Approximate values from a learned model for real and hypothetical materials:

formula & symmetry & system & theory & remark & estimated gap at face [eV] \\
\hline
MgHgTeS & R3m & (11-20) surface & ML-r²SCAN+rVV10 & - & 0.4 \\
yttria(0001) & P$\bar{3}$m1 & - & ML-r2SCAN & - & 4.7 \\
Bi1 Cu1 La2 S5(100) & Pnma & - & ML-r2SCAN & - & 1.0 \\
Ho1 O4 Sb1(100) & I4$_1$/amd & - & ML-r2SCAN & 4f levels left out & 2.9 \\
C$_3$H$_4$RbN$_3$OS$_3$(101) & P$\bar{1}$ & - & ML-r²SCAN+rVV10 & - & 2.4 \\
Br1 Ca6 Cl2 Fe3 O9(011) & C222$_1$ & - & ML-r²SCAN+U & - & 1.6 \\
CdO & Fm-3m & (111) surface & ML-r2SCAN & - & 0.1 \\
Ca1 Fe2 O14 P4 Sr1(001) & P2$_1$/c & - & ML-r²SCAN+U & - & 3.0 \\
Ac2O2S & P-3m1 & (0001) surface & ML-r2SCAN & - & 3.3 \\
O4 S1 Zn5(101) & I$\bar{4}$m2 & - & ML-r2SCAN & - & 1.2 \\
S4 Sn1 Sr2(100) & Ama2 & - & ML-r²SCAN+rVV10 & - & 2.8 \\
As1 Bi3 Sr6(100) & P2$_1$/c & - & ML-r²SCAN+rVV10 & - & 0.6 \\
Ba2 Ge1(100) & Pnma & - & ML-r2SCAN & - & 0.1 \\
Fe1 O1 S1 Y1(10$\bar{1}$) & P2$_1$ & - & ML-r2SCAN & - & 0.4 \\
Cs1 La1 Te2(10$\bar{1}$1) & R$\bar{3}$m & - & ML-r²SCAN+rVV10 & - & 1.8 \\
copper(II) hexafluorozirconate(010) & P$\bar{1}$ & - & ML-r2SCAN & - & 1.0 \\